# Surrogate-model predictions for real and hypothetical materials

Calculations on VCr$_2$Cu (space group P4/mmm) with ML-r²SCAN yield a LSPR quality factor −ε′/ε″ (λ = 633 nm) of 0.00. With ML-r²SCAN, we obtain for MgPtF$_6$ (space group R$\bar{3}$) a total intensity of the IR-active modes of 2060 km/mol. With ML-r²SCAN+rVV10 with HSE06 band edges, we obtain for trigonal SnS$_2$(0001) on top of rhombohedral MgAl$_2$Se$_4$(0001) a CBO (SnS$_2$ relative to MgAl$_2$Se$_4$) of -1.45 eV. With ML-r²SCAN+rVV10, we obtain for RaSrZnS$_3$ (space group Pnma) a phonon band centre of 163 1/cm. With ML-r²SCAN+rVV10 shifted to the HSE06 gap, we obtain for ordered RbMg$_{1.5}$Cd$_{1.5}$AgCl$_8$ (space group R3) a direct absorption onset at α = 1 μm⁻¹ of 4.83 eV. With ML-r²SCAN, we obtain for In$_3$Ga$_9$Sn$_2$Ir (space group Amm2) a ρ$_{0λ}$ along the best axis of 13.2 ×10⁻¹⁶ Ω m². Calculations on CaAl$_2$Si$_2$ (space group I4/mmm) with ML-r²SCAN yield a smallest principal plasma frequency of 2.83 eV. Calculations on BiZnO$_2$I (space group I4mm) with ML-r²SCAN, of the electrons alone, at long wavelengths yield a birefringence δ of 0.237. With ML-HSE06, we obtain for Zn8Te7BrO7F (space group P-3m1) an estimated direct band gap of 0.92 eV. Calculations on In$_6$Co$_{18}$Ge$_2$P (space group R$\bar{3}$m) with ML-r²SCAN yield an absorption cross section per unit volume of a small sphere in water from 400 to 700 nm of 17.0 μm²/μm³. Calculations on SrSeIn$_2$Ga$_2$ (space group P$\bar{3}$m1) with ML-r²SCAN yield an interband imaginary permittivity ε″ at 1 eV of 27.9. Calculations on MnRhCuGa (space group F-43m) with ML-r²SCAN yield a R(550 nm) of 49.5 %.